Machine-learning estimates, not calculations

{"formula": "Y₄C₅(010) (Pbam)/SiO₂(01-11) (P3₂21) interface", "xc": "surrogate r2SCAN+rVV10", "remark": "this method failed a lab check: work of separation", "ideal work of separation [J/m^2]": 2.81}
{"formula": "Zr₃AlN(010) (Cmcm)/Ta(110) (Im-3m) interface", "xc": "surrogate r2SCAN+rVV10", "ideal work of separation [J/m^2]": 4.28}
{"formula": "Si(110) (Fd-3m)/SrMnO₃(110) (Pm-3m) interface", "xc": "surrogate r2SCAN+rVV10", "ideal work of separation [J/m^2]": 2.54}
{"formula": "SiO₂(001) (P4₁2₁2)/CaTe(100) (Fm-3m) interface", "xc": "surrogate r2SCAN+rVV10", "ideal work of separation [J/m^2]": 1.11}
{"formula": "Pm-3m ZrRh3(100) on Pnnm PtGe2(101)", "xc": "surrogate r2SCAN+rVV10", "ideal work of separation [J/m^2]": 3.81}
{"formula": "Ti₂GaN(0001) (P6₃/mmc)/ZnS(111)B (F-43m) interface", "xc": "surrogate r2SCAN+rVV10", "remark": "this method failed a lab check: work of separation", "ideal work of separation [J/m^2]": 3.22}
{"formula": "Cr(110) on Hf-ended SrHfO3(101) (orthorhombic perovskite structure)", "xc": "surrogate r2SCAN+rVV10", "remark": "this method failed a lab check: a work of adhesion's change between two substrates", "ideal work of separation [J/m^2]": 1.93}
{"formula": "Ir(100) (Fm-3m)/In₄Se₃(010) (Pnnm) interface", "xc": "surrogate r2SCAN+rVV10", "remark": "this method failed a lab check: work of separation", "ideal work of separation [J/m^2]": 1.56}